Surrogate-model predictions

formula, symmetry, system, functional, result
bixbyite In2O3, Ia-3, one B atom in place of a host In atom with Zr occupying one In site as its nearest neighbour, ML-predicted HSE06, binding energy (positive if they attract) (B_In(+1) + Zr_In(+1) → B_In–Zr_In(+2)) -0.03 eV
wurtzite GaN, -, complex of Sr occupying one Ga site and the Cd_Ga substitutional defect at nearest-neighbour separation, estimated HSE06, binding energy (positive if they attract) (Cd_Ga(-1) + Sr_Ga(-1) → Cd_Ga–Sr_Ga(-2)) -0.48 eV
diamond cubic Si, -, Ag substituting for Si and one C atom in place of a host Si atom side by side, estimated HSE06, charge-conserving binding energy for Ag_Si(+1) + C_Si(0) → Ag_Si–C_Si(+1) 0.72 eV
β-Ga2O3, -, Re on Ga's site next to interstitial Cl, ML-HSE06, fixed-charge binding energy for Re_Ga(0) + Cl_i(-1) → Re_Ga–Cl_i(-1) 0.72 eV